Estimates, from a fitted model

Columns: ML-estimated band gap [electron volts]; ML-estimated formation enthalpy [eV/at.]; ML-estimated modulus of rigidity [GPa]
ZnLi2SiSe4 3.08 -1.01 17.7
NaInS1.37Se0.63 2.72 -1.04 25.3
BaTa2P2O11 4.03 -2.97 54
Ge2Sb2S2Se3 1.19 -0.31 18.3
CuGa2LiTe4 1.53 -0.54 19.1
Li2NiSn3S10Ir 1.09 -0.70 28.0
Fe0.9Tl0.1TaO4 2.14 -2.50 79
Nb4Ba2SiO14 3.52 -3.08 59
Cu2KO2 2.00 -1.07 20.7
Cd2H3ClSe3 2.83 -0.47 8.8
Tc0.6Re0.4AgO4 2.45 -1.17 12.2
Mg0.2Zn0.8S 3.85 -1.18 29.0
WHgSr2O6 3.09 -2.42 42.6
Sr2CaGa2As4 0.94 -0.96 29.7
CrSO6 1.99 -1.38 11.8
Eu2RbCl5 3.41 -2.66 12.7